ML estimates for materials that may not exist (not simulated directly)

the Hg0.625Zn0.0625Mg0.3125S–ZnTe heterointerface (substrate: ZnTe(001)) was studied in ML-HSE06 with spin–orbit coupling (remark: this method failed a lab check), where its hole barrier from the first layer into the second equals -0.8 eV. Within ML-HSE06 with spin–orbit coupling, the ZnxCd1−xSe (x = 0.4375)–HgxMg1−xSe (x = 0.3125) heterointerface (substrate: Al0.875Ga0.125Sb(001)) (remark: this method failed a lab check) is found to have a hole barrier from the first layer into the second of 0.3 eV. the In0.3125Al0.0625Ga0.625P–MgSe heterointerface (substrate: GaAs(001)) was studied in ML-HSE06 with spin–orbit coupling (remark: this method failed a lab check), where its hole barrier from the first layer into the second equals 1.3 eV. the InxGa1−xAs (x = 0.875)–In0.375Al0.625As0.75Sb0.25 heterointerface (substrate: AlSb(110)) was studied in ML-HSE06 with spin–orbit coupling (remark: this method failed a lab check), where its hole barrier from the first layer into the second equals 0.0 eV. the InP–Zn0.1875Mg0.8125Se0.75Te0.25 heterointerface (substrate: InP(001)) was studied in ML-HSE06 with spin–orbit coupling (remark: this method failed a lab check), where its hole barrier from the first layer into the second equals 0.5 eV. the In0.3125Ga0.6875As0.5P0.5–ZnxMg1−xSe (x = 0.375) heterointerface (substrate: InP(001)) was studied in ML-HSE06 with spin–orbit coupling (remark: this method failed a lab check), where its hole barrier from the first layer into the second equals 1.3 eV. Within ML-HSE06 with spin–orbit coupling, the ZnS1−xTex (x = 0.5625)–Si1−xGex (x = 0.8125) heterointerface (substrate: Si0.25Ge0.75(001)) (remark: this method failed a lab check) is found to have a hole barrier from the first layer into the second of -0.7 eV. the AlAs1−xPx (x = 0.125)–Al0.375Ga0.625As0.75Sb0.25 heterointerface (substrate: GaAs(001)) was studied in ML-HSE06 with spin–orbit coupling (remark: this method failed a lab check), where its hole barrier from the first layer into the second equals -0.9 eV. Hg0.125Zn0.4375Cd0.4375S0.4375Te0.5625/CdS0.4375Se0.1875Te0.375 on In0.5Ga0.5As(001) was studied in ML-HSE06 with spin–orbit coupling (remark: this method failed a lab check), where its hole barrier from the first layer into the second equals 0.1 eV. Within ML-HSE06 with spin–orbit coupling, the InAs–Zn0.6875Cd0.3125S0.375Te0.625 heterointerface (substrate: InP(001)) (remark: this method failed a lab check) is found to have a hole barrier from the first layer into the second of 0.4 eV. Within ML-HSE06 with spin–orbit coupling, InP0.875Sb0.125/In0.125Al0.8125Ga0.0625As on GaSb(001) (remark: this method failed a lab check) is found to have a hole barrier from the first layer into the second of 0.0 eV. the AlxGa1−xSb (x = 0.375)–In0.625Ga0.375As0.625Sb0.375 heterointerface (substrate: Al0.875Ga0.125Sb(001)) was studied in ML-HSE06 with spin–orbit coupling (remark: this method failed a lab check), where its hole barrier from the first layer into the second equals 0.1 eV. the AlxGa1−xAs (x = 0.3125)–In0.5625Al0.375Ga0.0625P heterointerface (substrate: GaAs(001)) was studied in ML-HSE06 with spin–orbit coupling (remark: this method failed a lab check), where its hole barrier from the first layer into the second equals 0.5 eV. In0.25Ga0.75As0.75Sb0.25/In0.875Ga0.125P on AlP(001) was studied in ML-HSE06 with spin–orbit coupling (remark: this method failed a lab check), where its hole barrier from the first layer into the second equals 0.9 eV. the In0.125Ga0.875As0.625Sb0.375–In0.4375Ga0.5625P0.4375Sb0.5625 heterointerface (substrate: GaSb(001)) was studied in ML-HSE06 with spin–orbit coupling (remark: this method failed a lab check), where its hole barrier from the first layer into the second equals 0.1 eV. Within ML-HSE06 with spin–orbit coupling, the InAs–AlxGa1−xAs (x = 0.1875) heterointerface (substrate: Ge(110)) (remark: this method failed a lab check) is found to have a hole barrier from the first layer into the second of 0.5 eV.